tetragonal K2TaB4 [I-42m] by ML-GGA-PBEsol => resistivity at 300 K 24 μΩ cm
tetragonal TlAu5Si [P4/mmm] by ML-PBEsol + spin-orbit coupling => resistivity at 300 K 16 μΩ cm
hexagonal FeAlGe3B3 [P63/mmc] by ML-r²SCAN => resistivity at 300 K 35 μΩ cm
monoclinic IrNi6Fe5V [Pm] by ML-PBEsol + spin-orbit coupling => resistivity at 300 K 28 μΩ cm
tetragonal PdTeI [P42/mmc] by ML-r²SCAN => resistivity at 300 K 63 μΩ cm
trigonal Ru12Tl12O41 [P3m1] by ML-GGA-PBEsol => resistivity at 300 K 98 μΩ cm
monoclinic Au14Cu7Ga43In2La9 [Pc] by ML-r²SCAN => resistivity at 300 K 46 μΩ cm
hexagonal Os3HoB2 [P6/mmm] by ML-r²SCAN => resistivity at 300 K 48 μΩ cm
Sc2Rh5Ge [Pbam] by ML-r²SCAN => resistivity at 300 K 35 μΩ cm
trigonal Pd2Cu7Te12 [P-31m] by ML-r²SCAN => resistivity at 300 K 75 μΩ cm
tetragonal AgPt7Sb2 [I4/mmm] by ML-r²SCAN => resistivity at 300 K 15 μΩ cm
rhombohedral Pt9Sr2Ba [R-3m] by ML-r²SCAN => resistivity at 300 K 44 μΩ cm
orthorhombic GaCa6Si2 [Immm] by ML-GGA-PBEsol => resistivity at 300 K 101 μΩ cm
V6Co2Te24As2W4Au [Pmmn] by ML-r²SCAN => resistivity at 300 K 162 μΩ cm
orthorhombic Au3K2 [Immm] by ML-r²SCAN => resistivity at 300 K 14 μΩ cm
tetragonal Co5Hf4Sc [P4/mmm] by ML-r²SCAN => resistivity at 300 K 16 μΩ cm